Rough figures, taken from calculations and perturbed at random.

Going by approximate r2SCAN, the partition energy in Si0.5Ge0.5 relative to Si for Sb in place of Ge or Si at the interface of Si0.5Ge0.5 on Si(111) (1.95×10¹⁴ per cm²) (remark: the alloy is an ordered stand-in) should be 0.21 eV.
Using approximate HSE06, we find that the binding energy for neutral pair from neutral constituents (> 0 is attractive) for the Al_Ti-F_O associate in anatase (titania) is about 3.02 eV.
The approximate PBE0 prediction for the binding energy for (C_O–Hf_Zr)^••• formed from C_O^••• + Hf_Zr^× (> 0 is attractive) of the C_O-Hf_Zr associate in monoclinic zirconium oxide is about -0.1 eV.
If approximate r2SCAN is used for arsenic hopping between interstitial positions in monoclinic hafnium dioxide (+3 charge state), the resulting 3D migration energy Em (upper bound) is 3.3 eV.
Approximate r2SCAN (VASP, relaxed, force limit: 0.015, k points: 4, spin orbit: False) predicts the shift in the Schottky barrier for electrons for Sb for Si in plane 4 (site 1, with 1 Ge and 3 Si as neighbours) at a contact of amorphous Ti0.33(Si,Ge)0.67 on Si0.5Ge0.5, sample 4 to be about -0.41 eV.
Going by approximate r2SCAN, the metastable transition level ε(+4/+3) measured from the VBM for the O_C-V_C associate in 4H-carborundum should be about 0.0 eV.
System: the Sn_Ga-F_i associate in wurtzite gallium(III) nitride (remark: F_i can rearrange into a lower defect); functional: approximate HSE06; binding energy for neutral pair from neutral constituents (> 0 is attractive): 3.75 eV.
